Rough figures, taken from calculations and perturbed at random.

Based on approximate DFT-r2SCAN, the metastable (-/0) thermodynamic transition level above the valence band edge for a defect pair of a magnesium-on-copper substitution and a sodium-on-copper substitution in cubic cuprous oxide (Pn-3m) (remark: the host may rearrange around Mg_Cu–Na_Cu(0); the host may rearrange around Mg_Cu–Na_Cu(-1)) is estimated at 0.83 eV.
Modelling Se in place of Ge or Si at the interface of Si0.5Ge0.5 on Si(001) (1.69×10¹⁴ per cm²) (remark: the alloy is an ordered stand-in) with approximate DFT-r2SCAN, one finds that the energy of the Ge-site substitutional defect in the first atomic layer on the Si0.5Ge0.5 side, relative to the primary interface site is 0.02 eV.
Estimated E_bind for Si_{La}⁻ + Si_{La}⁻ ⇌ (Si_{La}–Si_{La})²⁻ (isolated defects minus complex) for a defect pair of a silicon-on-lanthanum substitution and a silicon-on-lanthanum substitution in hexagonal lanthanum oxide (remark: the host may rearrange around Si_La–Si_La(-2)) (approximate DFT-r2SCAN): 0.53 eV.
In the case of interstitial gold (Au_{i}) diffusion in zinc-blende indium phosphide (+1 charge state), the 3D migration barrier from approximate DFT-r2SCAN is about 1.1 eV.
For a system consisting of H as an interstitial at the interface of Si on Si0.75Ge0.25(001) (0.83×10¹⁴ per cm²) (remark: the alloy is an ordered stand-in), the approximate DFT-r2SCAN energy change on moving the impurity from bulk silicon to the interface is about -0.07 eV.
Approximate DFT-r2SCAN puts the barrier to migration in the [0 1 0] direction for interstitial beryllium (Be_{i}) diffusion in orthorhombic yttrium fluoride (+2 charge state) at about 0.55 eV.
Property: conduction-band offset (CdS0.6875Se0.3125 minus GaAs0.5625Sb0.4375); system: a GaAs0.5625Sb0.4375/CdS0.6875Se0.3125 heterostructure, (110) orientation, at the in-plane lattice constant of GaP0.375Sb0.625 (remark: this method failed a lab check: barrier for electrons); approximate HSE06 + SOC value: -0.6 eV.
Approximate DFT-HSE06 puts the metastable (0/+) thermodynamic transition level below the conduction band edge for a defect pair of an aluminum-on-hafnium substitution and an aluminum-on-hafnium substitution in monoclinic hafnium oxide at 5.5 eV.
We consider P42/n Zr3Si(100) on I4mm BaSrTi2O6(110) [perovskite (100)] (remark: this method failed a lab check: a barrier's change between two metals on one substrate), for which the approximate r2SCAN+rVV10 with HSE06 band edges electron Schottky barrier is 0.58 eV.
Method: approximate r2SCAN+rVV10 with HSE06 band edges; property: valence-band offset (K3P minus CdCl2); structure: P63/mmc K3P(10-10) on R-3m CdCl2(0001); value: 4.55 eV.
For a system consisting of Si incorporated on Ga or In sites at the In0.5Ga0.5P/GaAs(001) heterojunction interface (1.56×10¹⁴ cm⁻²), the approximate DFT-r2SCAN site energy when replacing gallium in the second atomic layer of GaAs, with the main interface site taken as zero is about 0.1 eV.
We consider interstitial titanium (Ti_{i}) diffusion in zinc-blende boron arsenide (+1 charge state, unpaired electrons: 3) (remark: If the spin changes on the way, to 1 unpaired electrons, the barrier in r2SCAN could be as low as 2.75 eV; If the spin changes on the way, to 1 unpaired electrons, the barrier in HSE06 could be as low as 2.76 eV), for which the approximate DFT-HSE06 3D migration barrier is 3.83 eV.
The ΔG_seg (bulk → GB) that approximate DFT-r2SCAN assigns to Mo alloyed with Te (T = 500 K) is -1.43 eV.
The short answer is that the approximate DFT-HSE06 E_bind for C_{O}²⁻ + W_{Hf}³⁻ ⇌ (C_{O}–W_{Hf})⁵⁻ (isolated defects minus complex) for a defect pair of a carbon-on-oxygen substitution and a tungsten-on-hafnium substitution in monoclinic HZO (Pc, compositionally ordered alloy) (remark: some electrons of C_O–W_Hf(-5) may be the host's own; some electrons of W_Hf(-3) may be the host's own) is -0.3 eV.
Approximate DFT-HSE06 puts the E_bind for neutral pair from neutral constituents (isolated defects minus complex) for a defect pair of a carbon-on-oxygen substitution and a niobium-on-zirconium substitution in monoclinic zirconia at 1.8 eV.
The approximate r2SCAN+rVV10 with HSE06 band edges data give the valence-band offset (YOBr minus AlOCl) for AlOCl on YOBr (remark: this method failed a lab check: barrier for holes) as 0.59 eV.
The conduction-band offset (InP minus Cd0.8125Mg0.1875S0.9375Te0.0625) for a Cd0.8125Mg0.1875S0.9375Te0.0625/InP heterostructure, (110) orientation, at the in-plane lattice constant of InP (remark: this method failed a lab check: barrier for electrons), according to approximate HSE06 + SOC, is 0.10 eV.
With approximate DFT-HSE06, the (-/0) thermodynamic transition level below the conduction band edge for a defect pair of a magnesium-on-gallium substitution and a zinc-on-gallium substitution in monoclinic gallium oxide is about 3.35 eV.
